According to ML-r2SCAN with HSE06's shift, amorphous boron calcium oxide (B0.84Ca0.16O1.42) (remark: a learned potential made the glass; this method failed a lab check) has a predicted Tauc band gap of 7.3 eV.

At the ML-r²SCAN level, amorphous Sn75B25 (remark: a learned potential made the glass) shows a density of 5.8 g/cm^3.

According to ML-r²SCAN, Li4Ca3Bi4 [Immm] has a bulk modulus B_0 of 35 GPa.

At the ML-r2SCAN+rVV10 level, LiTlThSe3 [Cmcm] shows a predicted bandgap energy of 2.3 eV.

At the ML-r2SCAN+rVV10 level, KC6HO4At2·2H2O [P2_1/c] shows a predicted bandgap energy of 1.1 eV.

According to ML-r2SCAN+rVV10, RbKAgSb [P2_1/m] has a directionally averaged lattice thermal conductivity κ_l at 300 K for a monoisotopic composition (Peierls–Boltzmann equation, r2SCAN) of 0.9 W/(m·K).

According to ML-r²SCAN, cobalt antimony sulfide [P2_13] has an ε_s of 27.

According to ML-r2SCAN+rVV10 with HSE06 band edges, cubic ScPdSb (110)/monoclinic HfZrO4 (001) [ferroelectric hafnia (100)] has a valence band step from HfZrO4 to ScPdSb of 4.6 eV.

At the ML-r2SCAN+D4 level, Cs2TeSe2 [R-3m] shows a modulus of elasticity in shear of 8 GPa.

At the ML-r²SCAN level, Y5Sc5Rh8 [P2_1/c] shows a predicted bandgap energy of 0.0 eV.

According to ML-r2SCAN+rVV10 with HSE06 band edges, cubic PdCu3 (100) on cubic BaTe (100), coincidence cell 2 (remark: this method failed a lab check) has an electron barrier height of 0.4 eV.

At the ML-r²SCAN level, La2GdGa4AlO12 [I4_1/acd] shows a predicted bandgap energy of 4.0 eV.

At the ML-r²SCAN level, Ba3SrScV2AuS11 [Pnma] (absolute temperature 300 K) shows a κ_lat without phonon-isotope scattering of 0.6 W/(m·K).

At the ML-r2SCAN, quasi-harmonic to first order level, ordered BaTe0.5Se0.5 [P4/mmm] shows an α_V/3 at 300 K (r2SCAN) of 14 ×10⁻⁶ K⁻¹.

According to ML-r²SCAN, CaLaAlGeAs [I-4m2] has a modulus of elasticity in shear of 32 GPa.

At the ML-r2SCAN+rVV10 level, TiNbO4 [P6_3/mmc] shows a predicted bandgap energy of 0.0 eV.